Estimates, from a fitted model

ML-estimated thermal conductivity [W/(m K)]:
SrCsHBr2 | 0.81
Pt2.95Pb0.05S2 | 16.5
Ba3Sn2HgS8 | 0.64
TiZnSe3 | 1.21
CaCu4TePt2O11 | 2.49
SiIrS | 18.1
Zn3Y2Sb4S12 | 0.82
Al2CO5 | 7.1
DyPdSb2 | 11.9
Zr1.12Sb0.81P0.09Ir0.98 (F-43m, no. 216) | 6.0
Sr0.1Ca0.9MgSi2O6 (C2/c) | 5.2
Bi2GdO4F (P4/mmm, no. 123) | 1.64
AsBi2S3 | 0.59
Bi2Mg2Dy | 3.22
Cu2TiO4 | 3.55
Ag6Ge4Te2O15 | 0.75
W2TiCs2O9 | 1.08
ZrLi2S3 | 1.91
CuCs3Cl5 | 0.67
ZrI4 (P2/c, no. 13) | 0.81
Ag2RbI3 | 0.164
SrBr0.9Cl0.1F | 1.31
NiSeI | 3.00
BaIn2Se6Sn | 0.52
CuCo0.4Sn1.6S4 | 1.07
Ba0.83Sr0.17F2 | 3.14
In5Sm3S12 (Ia-3d, no. 230) | 1.43
Hf3As4Ni3 | 3.33
Fe2Ba3F12 | 2.07
MgH1.64F0.36 | 7.0
DyInNi | 13.2
CoSc2S4 | 3.16